Estimates, from a fitted model

Columns: ML-estimated band gap [eV]; ML-estimated melting temperature [K]; ML-estimated elastic modulus E [gigapascals]; ML-estimated bulk modulus B [GPa]
Cu0.7Zn0.3B2O4 is 3.63, 1472, 260, 187
Pnma Nd3GeO6Cl is 4.85, 2024, 120, 106
Te0.03S0.97 is 2.50, 386, 16, 9.7
RbSr2As5O15 is 4.68, 1275, 80, 59
Ce0.6La0.4Li1.11As2 is 0.42, 1560, 90, 61
DyInSe3 is 1.57, 1305, 52, 44.5
Cu2ZnSn0.25Si0.75S4 is 2.44, 1342, 90, 87
La0.95Pr0.05H2.9 is 1.92, 1309, 100, 68